Rough figures, taken from calculations and perturbed at random

According to approximate r2SCAN, migration of interstitial Fe in HfZrO4 (space group Pc) (ordered ferroelectric, charge 0, unpaired electrons: 2) has an energy barrier for diffusion (excluding formation) (along [1 0 0]) of 1.87 eV.
According to approximate HSE06, C(i) carrying total charge -2 in Al2O3 (space group R-3c) (corundum) has a migration enthalpy (in all three dimensions) of 2.15 eV.
According to approximate r2SCAN, O on interstitial sites with charge 0 in SiGe, ordered as zinc blende (the real alloy is random) (remark: The final single points moved r2SCAN's barrier by -0.16 eV, so it depends on the k-points, or on which electronic state a run finds) has an energy barrier for diffusion (excluding formation) (in all three dimensions) of 2.31 eV.
At the approximate r2SCAN level, Mo in interstitial configuration in the 0 charge state in BAs (zinc-blende) (remark: In r2SCAN the search met a form with two or more host atoms on other elements' sites, 2.7 eV under the path's top) shows a migration energy (in all three dimensions) of 3.31 eV.